Surrogate-model predictions

Within surrogate HSE06 hybrid DFT, the (F_O–Nb_Hf) defect complex in polar orthorhombic hafnium oxide [Pca21, no. 29] is found to have a binding energy (neutral defects, energy released on pairing) of 1.42 eV.
The (C_O–V_Si) defect complex in α-quartz silica [P3221, no. 154] was studied in estimated HSE06 hybrid DFT, where its binding energy (C_O (q = +2) + V_Si (q = 0) -> (C_O-V_Si) (q = +2), energy released on pairing) equals 10.2 eV.
The (Hf_Ga–O_N) defect complex in GaN (gallium nitride) was studied in ML-predicted HSE06 hybrid DFT, where its binding energy (Hf_Ga (q = +1) + O_N (q = +1) -> (Hf_Ga-O_N) (q = +2), energy released on pairing) equals -0.52 eV.
Within ML-HSE06 hybrid DFT, the (Br_Si–Mg_Si) defect complex in 4H-silicon carbide is found to have a binding energy (Br_Si (q = +1) + Mg_Si (q = -2) -> (Br_Si-Mg_Si) (q = -1), energy released on pairing) of 1.35 eV.
Within ML-predicted HSE06 hybrid DFT, the (C_Zr–Ti_Zr) defect complex in monoclinic zirconia is found to have a binding energy (neutral defects, energy released on pairing) of 0.51 eV.
The (H_i–Li_i) defect complex in anatase titanium dioxide was studied in ML-predicted HSE06 hybrid DFT, where its binding energy (neutral defects, energy released on pairing) equals -0.02 eV.
The (Y_Ga–Zn_Ga) defect complex in GaAs (gallium arsenide) was studied in estimated HSE06 hybrid DFT, where its binding energy (Y_Ga (q = 0) + Zn_Ga (q = -1) -> (Y_Ga-Zn_Ga) (q = -1), energy released on pairing) equals 0.03 eV.
The complex formed by molybdenum incorporated on the aluminum sublattice and a vanadium interstitial in AlN (aluminum nitride) was studied in ML-predicted HSE06 hybrid DFT, where its binding energy (Mo_Al (q = 0) + vanadium_i (q = 0) -> (Mo_Al-vanadium_i) (q = 0), energy released on pairing) equals 1.82 eV.